Approximate values from a learned model for real and hypothetical materials

With ML-PBEsol, we obtain for Ti4Si2N3 (P4mm, #99) a shear modulus of elasticity of 134 GPa.

With ML-r2SCAN+rVV10, we obtain for BiSc2Sb (P6_3/mmc, #194) a shear modulus of elasticity of 40.5 GPa.

With ML-r2SCAN, we obtain for Ga7Ag8SbSe8S8 (P1, #1) a shear modulus of elasticity of 16.1 GPa.

Calculations on YAsO4 (I4_1/a, #88) with ML-r2SCAN+rVV10 yield a shear modulus of elasticity of 79 GPa.